About these data: all values are estimated by a machine-learned model of the named method and are neither calculated nor measured. Some random noise has been added.

Going by ML-estimated HSE06, the complex binding energy (neutral defects, positive means attraction) for a defect pair of a Mn dopant on a Si site and a vanadium dopant on a Ge site in zinc-blende Si0.5Ge0.5 (ordered alloy structure) should be about 2.48 eV.
The ML-estimated HSE06 prediction for the binding energy of the complex for neutral defects (positive means attraction) of a pair made of an arsenic atom occupying a zinc lattice site and a palladium atom occupying a zinc lattice site in wurtzite ZnO (P6_3mc) is 1.7 eV.
Note that the ML-estimated r2SCAN dopant segregation energy for Ru at an interstitial site placed at the ScNi-on-Si(100) interface (remark: an idealized interface) is about -2.7 eV.
Our ML-estimated HSE06 estimate of the binding energy (positive if they attract) (between neutral defects) for Au_i–W_i in Si is 0.6 eV.
Entry for the Ag_i–N_Si complex in diamond cubic Si (Fd-3m): ML-estimated HSE06 pairing energy (positive if bound) for neutral pair from neutral constituents = 1.42 eV.
[ML-estimated r2SCAN+rVV10] The separation energy per unit area (after relaxation, impurity kept on the side that minimizes the energy) for Pt3Sn(111) in contact with S-terminated Ti2SC(0001) across an interface containing a sheet density of 1.1e15 Cl atoms per cm² (remark: this method has passed no lab check, and failed one on pairs that react) is about 0.4 J/m².
